Neural-network predictions for known or invented materials (not calculations)

Calculations on HBi2ScO4 (I-42m, #121) with ML-GW (G0W0 from r2SCAN) yield an estimated band gap E_g of 2.71 eV.

Calculations on a neutral cadmium vacancy (VCd) in BaNd2Cd2O7 (I4/mmm, #139) (cadmium chemical potential at its upper limit) with ML-r2SCAN+U yield a defect formation enthalpy ΔH_f of 3.75 eV.

Calculations on amorphous Ge22Te38Se40 with ML-r2SCAN meta-GGA (remark: a learned potential made the glass) yield a static relative permittivity ε_r of 14.6.

Calculations on oxygen vacancy (V_O) diffusion in Ti3SiO8 (P-1, #2) (ion charge: -2, path: the easiest) with ML-r2SCAN on a learned potential's paths yield a migration energy of 0.90 eV.